# Estimates from a network trained on simulations for real and hypothetical materials (not first-principles results)

Task: estimate the ML model of the study of adsorption in HSE06+D4 (starting from r2SCAN's structures) result for Mn3KN(111) (P4/mmm).
Answer: energy of adsorption of CO from the D4-corrected HSE06 hybrid functional -1.8 eV

Task: estimate the ML-RPBE result for ScBSe3(11-20) (R3m).
Answer: DFT (RPBE) adsorption energy for O* 0.1 eV

Q: What does ML-RPBE give for the (001) surface of La2Ni4RhSi3 (P-4m2)?
A: The DFT (RPBE) adsorption energy for O* is -1.7 eV.

Task: estimate the ML model of the study of adsorption in HSE06+D4 (starting from r2SCAN's structures) result for InRu2Y6(103) (Immm).
Answer: HSE06-D4 E_ad of H -1.3 eV

Q: What does ML-RPBE give for Sc2SrO2(001) (P21)?
A: The DFT (RPBE) adsorption energy for Cl* is -2.9 eV.

Task: estimate the ML-RPBE result for Al3Ga2ZnZr6(100) (Immm).
Answer: RPBE adsorption energy of OH -1.8 eV

Q: What does ML-DFT-r2SCAN give for the (001) surface of Fe3GeN (P-4m2)?
A: The adsorption energy E_ads of F at the r2SCAN level is -0.8 eV.

Q: What does ML-DFT-r2SCAN give for the (100) surface of CaY3Ta3NbAl4 (I-4)?
A: The adsorption energy of NH3 calculated with the r²SCAN functional is -1.2 eV.

Task: estimate the ML-RPBE result for Ir5CrCu2B2(100) (P4/mbm).
Answer: RPBE adsorption energy of CO -2.0 eV

Task: estimate the ML model of the study of adsorption in HSE06 (starting from r2SCAN's structures) result for the (01-12) surface of Zn2TiMoN4 (P-3m1).
Answer: HSE06 adsorption energy of H -0.9 eV

Q: What does an ML model of the study of adsorption in HSE06+D4 (starting from r2SCAN+rVV10's structures) give for Ga8MnMg3(10-11) (R3m)?
A: The HSE06-D4 E_ad of O is -0.7 eV.

Task: estimate the ML-BEEF-vdW, on RPBE's structures result for FeMnSi(210) (Pnma).
Answer: energy of adsorption E_ad of nitrogen at the BEEF-vdW level -0.5 eV

Task: estimate the ML-DFT-r2SCAN result for ZrLa4N4(0001) (R-3m).
Answer: adsorption energy of CH3 calculated with the r²SCAN functional -0.2 eV

Q: What does ML-DFT-r2SCAN give for In3Pd2RuLa3(11-21) (P-62m)?
A: The adsorption energy of NH3 calculated with the r²SCAN functional is -0.9 eV.

Task: estimate the ML-DFT-r2SCAN result for ordered Ti0.5Zr0.5C(110) (P4/mmm).
Answer: adsorption energy of CO calculated with the r²SCAN functional -1.5 eV

Task: estimate the ML model of the study of adsorption in HSE06 (starting from r2SCAN's structures) result for the (10-11) surface of HfTi2O6 (R-3m).
Answer: HSE06 adsorption energy of H2O -0.8 eV